Estimated by a model fitted to DFT

## diamond-cubic Ge (#227), H–Cl defect pair (H<sub>i</sub>–Cl<sub>Ge</sub>)
estimated HSE06 results
binding energy of the complex (isolated defects minus complex) for Cl<sub>Ge</sub><sup>+</sup> + H<sub>i</sub><sup>+</sup> ⇌ (Cl<sub>Ge</sub>-H<sub>i</sub>)<sup>2+</sup>: 1.84 eV

## β-Ga<sub>2</sub>O<sub>3</sub>, C–Zn defect pair (C<sub>i</sub>–Zn<sub>Ga</sub>)
ML-HSE06 results
binding energy of the complex (isolated defects minus complex) for neutral defects: 3.17 eV

## rutile GeO2 (P42/mnm), Be on Ge's site next to Ca on Ge's site
estimated HSE06 results
binding energy of the complex (isolated defects minus complex) for Be<sub>Ge</sub><sup>-</sup> + Ca<sub>Ge</sub><sup>-</sup> ⇌ (Be<sub>Ge</sub>-Ca<sub>Ge</sub>)<sup>2-</sup>: 1.1 eV

## monoclinic ZrO2 (P21/c), Cu on Zr's site next to interstitial Cl
estimated HSE06 results
binding energy of the complex (isolated defects minus complex) for neutral defects: 3.02 eV

## theta-Al<sub>2</sub>O<sub>3</sub>, C–Ga defect pair (C<sub>i</sub>–Ga<sub>Al</sub>)
ML-predicted HSE06 results
binding energy of the complex (isolated defects minus complex) for p-type limit, E<sub>F</sub> = E<sub>v</sub>: -0.02 eV

## baddeleyite-type HfO<sub>2</sub>, Be–Sr defect pair (Be<sub>i</sub>–Sr<sub>Hf</sub>)
estimated HSE06 results
binding energy of the complex (isolated defects minus complex) for Sr<sub>Hf</sub><sup>2-</sup> + Be<sub>i</sub><sup>2+</sup> ⇌ (Sr<sub>Hf</sub>-Be<sub>i</sub>)<sup>0</sup>: 1.34 eV

## HfZrO4 (Pc), Mg on Zr's site next to interstitial Cu, an ordered alloy
surrogate HSE06 results
binding energy of the complex (isolated defects minus complex) for Mg<sub>Zr</sub><sup>-</sup> + Cu<sub>i</sub><sup>2+</sup> ⇌ (Mg<sub>Zr</sub>-Cu<sub>i</sub>)<sup>+</sup>: 1.41 eV

## cubic GaAs, Mn–Zn defect pair (Mn<sub>i</sub>–Zn<sub>Ga</sub>)
estimated HSE06 results
binding energy of the complex (isolated defects minus complex) for neutral defects: 1.4 eV

## sphalerite ZnTe, Ta–Ni defect pair (Ta<sub>Zn</sub>–Ni<sub>Zn</sub>)
surrogate HSE06 results
binding energy of the complex (isolated defects minus complex) for Ni<sub>Zn</sub><sup>2-</sup> + Ta<sub>Zn</sub><sup>0</sup> ⇌ (Ni<sub>Zn</sub>-Ta<sub>Zn</sub>)<sup>2-</sup>: 0.14 eV

## α-SnO (#129), Y–Fe defect pair (Y<sub>Sn</sub>–Fe<sub>Sn</sub>)
surrogate HSE06 results
binding energy of the complex (isolated defects minus complex) for Fe<sub>Sn</sub><sup>+</sup> + Y<sub>Sn</sub><sup>+</sup> ⇌ (Fe<sub>Sn</sub>-Y<sub>Sn</sub>)<sup>2+</sup>: -0.05 eV

## diamond cubic Si (Fd-3m), interstitial Ni next to interstitial Si
estimated HSE06 results
binding energy of the complex (isolated defects minus complex) for E<sub>F</sub> = E<sub>v</sub> + E<sub>g</sub>/2: 0.61 eV

## CuAu-I ordered InGaAs2 (P-4m2), Ti on Ga's site next to interstitial In, an ordered alloy
surrogate HSE06 results
binding energy of the complex (isolated defects minus complex) for E<sub>F</sub> = E<sub>v</sub> + E<sub>g</sub>/2: 0.01 eV

## zinc-blende ZnS, Sr–P defect pair (Sr<sub>Zn</sub>–P<sub>Zn</sub>)
estimated HSE06 results
binding energy of the complex (isolated defects minus complex) for P<sub>Zn</sub><sup>-</sup> + Sr<sub>Zn</sub><sup>0</sup> ⇌ (P<sub>Zn</sub>-Sr<sub>Zn</sub>)<sup>-</sup>: 0.45 eV

## zinc-blende InP, Li–N defect pair (Li<sub>i</sub>–N<sub>P</sub>)
ML-predicted HSE06 results
binding energy of the complex (isolated defects minus complex) for n-type limit, E<sub>F</sub> = E<sub>c</sub>: 0 eV

## InGaZnO<sub>4</sub> (#10), P–Al defect pair (P<sub>Ga</sub>–Al<sub>Zn</sub>), modeled as an ordered alloy
estimated HSE06 results
binding energy of the complex (isolated defects minus complex) for Al<sub>Zn</sub><sup>+</sup> + P<sub>Ga</sub><sup>2+</sup> ⇌ (Al<sub>Zn</sub>-P<sub>Ga</sub>)<sup>3+</sup>: -0.55 eV

## 3C-SiC, Co–B defect pair (Co<sub>i</sub>–B<sub>C</sub>)
ML-predicted HSE06 results
binding energy of the complex (isolated defects minus complex) for B<sub>C</sub><sup>0</sup> + Co<sub>i</sub><sup>2+</sup> ⇌ (B<sub>C</sub>-Co<sub>i</sub>)<sup>2+</sup>: 1.4 eV

## C-type Sc<sub>2</sub>O<sub>3</sub>, Na–vacancy defect pair (Na<sub>i</sub>–V<sub>O</sub>)
ML-predicted HSE06 results
binding energy of the complex (isolated defects minus complex) for E<sub>F</sub> = E<sub>v</sub> + E<sub>g</sub>/2: -0.34 eV

## diamond (C), Y–As defect pair (Y<sub>C</sub>–As<sub>C</sub>)
surrogate HSE06 results
binding energy of the complex (isolated defects minus complex) for As<sub>C</sub><sup>+</sup> + Y<sub>C</sub><sup>+</sup> ⇌ (As<sub>C</sub>-Y<sub>C</sub>)<sup>2+</sup>: 0.54 eV

## low quartz (SiO<sub>2</sub>), Zr–Y defect pair (Zr<sub>Si</sub>–Y<sub>Si</sub>)
ML-HSE06 results
binding energy of the complex (isolated defects minus complex) for Y<sub>Si</sub><sup>+</sup> + Zr<sub>Si</sub><sup>0</sup> ⇌ (Y<sub>Si</sub>-Zr<sub>Si</sub>)<sup>+</sup>: 0.74 eV

## wurtzite ZnO (#186), Cu–Cu defect pair (Cu<sub>i</sub>–Cu<sub>i</sub>)
estimated HSE06 results
binding energy of the complex (isolated defects minus complex) for neutral defects: -0.16 eV

## beta-Si<sub>3</sub>N<sub>4</sub>, vacancy–Hf defect pair (V<sub>Si</sub>–Hf<sub>Si</sub>)
ML-predicted HSE06 results
binding energy of the complex (isolated defects minus complex) for Hf<sub>Si</sub><sup>0</sup> + V<sub>Si</sub><sup>4-</sup> ⇌ (Hf<sub>Si</sub>-V<sub>Si</sub>)<sup>4-</sup>: 1.41 eV

## wurtzite AlN (#186), Na–Fe defect pair (Na<sub>Al</sub>–Fe<sub>Al</sub>)
ML-predicted HSE06 results
binding energy of the complex (isolated defects minus complex) for neutral defects: 0.5 eV

## wurtzite BeO (#186), Te–Ta defect pair (Te<sub>O</sub>–Ta<sub>Be</sub>)
ML-estimated HSE06 results
binding energy of the complex (isolated defects minus complex) for neutral defects: 1.55 eV

## rhombohedral perovskite LaAlO<sub>3</sub>, Fe–Be defect pair (Fe<sub>La</sub>–Be<sub>Al</sub>)
surrogate HSE06 results
binding energy of the complex (isolated defects minus complex) for Be<sub>Al</sub><sup>-</sup> + Fe<sub>La</sub><sup>-</sup> ⇌ (Be<sub>Al</sub>-Fe<sub>La</sub>)<sup>2-</sup>: 0.02 eV

## rutile SnO<sub>2</sub> (#136), S–F defect pair (S<sub>O</sub>–F<sub>O</sub>)
estimated HSE06 results
binding energy of the complex (isolated defects minus complex) for neutral defects: 0.25 eV

## zinc-blende Si<sub>0.5</sub>Ge<sub>0.5</sub>, Sr–N defect pair (Sr<sub>Si</sub>–N<sub>Si</sub>), modeled as an ordered alloy
estimated HSE06 results
binding energy of the complex (isolated defects minus complex) for neutral defects: 1.18 eV

## cubic BAs (F-43m), N on As's site next to interstitial Cr
surrogate HSE06 results
binding energy of the complex (isolated defects minus complex) for n-type limit, E<sub>F</sub> = E<sub>c</sub>: 1.29 eV

## 2H-MoS2 (P63/mmc), Nb on Mo's site next to interstitial F
ML-HSE06 results
binding energy of the complex (isolated defects minus complex) for Nb<sub>Mo</sub><sup>-</sup> + F<sub>i</sub><sup>-</sup> ⇌ (Nb<sub>Mo</sub>-F<sub>i</sub>)<sup>2-</sup>: -0.34 eV

## MgO (#225), Mn–Cl defect pair (Mn<sub>i</sub>–Cl<sub>O</sub>)
estimated HSE06 results
binding energy of the complex (isolated defects minus complex) for Cl<sub>O</sub><sup>+</sup> + Mn<sub>i</sub><sup>+</sup> ⇌ (Cl<sub>O</sub>-Mn<sub>i</sub>)<sup>2+</sup>: -0.34 eV

## rutile TiO<sub>2</sub>, S–Ga defect pair (S<sub>O</sub>–Ga<sub>Ti</sub>)
ML-estimated HSE06 results
binding energy of the complex (isolated defects minus complex) for Fermi level at the host's own trapped hole's level: 0.74 eV

## wurtzite GaN, O–Hf defect pair (O<sub>N</sub>–Hf<sub>Ga</sub>)
ML-HSE06 results
binding energy of the complex (isolated defects minus complex) for neutral defects: -0.25 eV

## 2H-WSe<sub>2</sub>, Nb–B defect pair (Nb<sub>W</sub>–B<sub>W</sub>)
ML-HSE06 results
binding energy of the complex (isolated defects minus complex) for B<sub>W</sub><sup>-</sup> + Nb<sub>W</sub><sup>-</sup> ⇌ (B<sub>W</sub>-Nb<sub>W</sub>)<sup>2-</sup>: -0.33 eV